Estimated by a model fitted to DFT

Crystal; Theory; Remark; Result
monoclinic titanium trisulfide (001) on an orthorhombic indium(I) iodide (010) substrate; estimated r2SCAN+rVV10; -; separation work 0.35 J/m2
orthorhombic dimolybdenum carbide (010) on an orthorhombic BaAg2 (011) substrate; estimated r2SCAN+rVV10; -; separation work 1.95 J/m2
fcc copper (111) on a monoclinic CaGa4O7 (20-1) substrate; estimated r2SCAN+rVV10; this method failed a lab check: work of separation; separation work 1 J/m2
hexagonal nickel antimonide (10-11) on an orthorhombic nickel monosilicide (111) substrate; estimated r2SCAN+rVV10; -; separation work 2.98 J/m2
hexagonal molybdenum mononitride (10-10) on a full-Heusler Co2FeAl (110) substrate; estimated r2SCAN+rVV10; -; separation work 3.79 J/m2
CsCl-type VTc (100) on a β-DyH2 (110) substrate; estimated r2SCAN+rVV10; -; separation work 2.68 J/m2
trigonal Ti3O (0001) on a NaCl-type indium monotelluride (111) substrate; estimated r2SCAN+rVV10; -; separation work 2.56 J/m2
palladium (001)/magnesium titanate (0001); estimated r2SCAN+rVV10; this method failed a lab check: a work of adhesion's change between two substrates; ideal work of separation (W_sep) 1.01 J/m2
hexagonal niobium nitride (10-11) on a rhombohedral RbSmO2 (10-11) substrate; estimated r2SCAN+rVV10; this method failed a lab check: work of separation; separation work 0.97 J/m2
hexagonal copper(II) sulfide (0001) on a hexagonal molybdenum disulfide (0001) substrate; estimated r2SCAN+rVV10; this method failed a lab check: work of separation; separation work 0.72 J/m2
cobalt aluminide (110)/titanium monosilicide (001); estimated r2SCAN+rVV10; this method has passed no lab check, and failed one on pairs that react; ideal work of separation (W_sep) 3.09 J/m2
Fm-3m CsH(100) on F-43m HfPdSn(100); estimated r2SCAN+rVV10; -; separation work 1.24 J/m2
body-centered cubic potassium (110) on a D019 trititanium aluminide (20-21) substrate; estimated r2SCAN+rVV10; -; separation work 0.91 J/m2
orthorhombic zinc chloride (010) on a sodalite-type tetracalcium trialuminate (100) substrate; estimated r2SCAN+rVV10; -; separation work 0.99 J/m2
orthorhombic FeAl6 (001) on a cubic germanium telluride (111) substrate; estimated r2SCAN+rVV10; this method failed a lab check: work of separation; separation work 1.43 J/m2
cubic dititanium carbide (111) on a hexagonal chromium aluminum carbide (0001) substrate; estimated r2SCAN+rVV10; -; separation work 5.48 J/m2
monoclinic tantalum diantimonide (001) on a monoclinic molybdenum dioxide (10-1) substrate; estimated r2SCAN+rVV10; -; separation work 2.31 J/m2
cubic neodymium monoselenide (100) on a cubic strontium chloride (111) substrate; estimated r2SCAN+rVV10; this method failed a lab check: work of separation; separation work 0.44 J/m2
cubic cesium lead fluoride (100) on a tetragonal Ba4Sb2O (001) substrate; estimated r2SCAN+rVV10; -; separation work 0.61 J/m2
tetragonal Nb5Se4 (100) on a cubic AuZn (110) substrate; estimated r2SCAN+rVV10; -; separation work 0.72 J/m2
hexagonal manganese arsenide (10-10) on a cubic strontium titanate (100) substrate; estimated r2SCAN+rVV10; this method failed a lab check: work of separation; separation work 0.67 J/m2
tetragonal Ti4O5 (101) on a hexagonal copper(II) sulfide (0001) substrate; estimated r2SCAN+rVV10; -; separation work 4.08 J/m2
bct indium (110) on a L12 ScRh3 (110) substrate; estimated r2SCAN+rVV10; -; separation work 3.39 J/m2
cubic SrPd2 (111) on a trigonal Hf2N2S (0001) substrate; estimated r2SCAN+rVV10; this method failed a lab check: work of separation; separation work 1.63 J/m2
cubic cobalt monosilicide (100) on a B1 lithium fluoride (100) substrate; estimated r2SCAN+rVV10; this method failed a lab check: work of separation; separation work 0.36 J/m2
rhombohedral trinickel diselenide (10-11) on a trirutile magnesium antimonate (100) substrate; estimated r2SCAN+rVV10; this method failed a lab check: work of separation; separation work 0.67 J/m2
cubic silver chloride (100) on a cubic copper(I) iodide (100) substrate; estimated r2SCAN+rVV10; -; separation work 0.38 J/m2
hexagonal close-packed lutetium (10-10) on a hexagonal tantalum diboride (10-11) substrate; estimated r2SCAN+rVV10; -; separation work 3.38 J/m2
3C-Ag (110) on a TiAl3-type NbGa3 (101) substrate; estimated r2SCAN+rVV10; -; separation work 2.2 J/m2
B2 LiTl (111) on a face-centered cubic aluminum (111) substrate; estimated r2SCAN+rVV10; -; separation work 1.22 J/m2
hexagonal close-packed lutetium (10-10) on a hexagonal ruthenium (10-11) substrate; estimated r2SCAN+rVV10; -; separation work 4.52 J/m2
orthorhombic LaRh (010) on a rhombohedral Ba2NF (10-14) substrate; estimated r2SCAN+rVV10; this method failed a lab check: work of separation; separation work 1.32 J/m2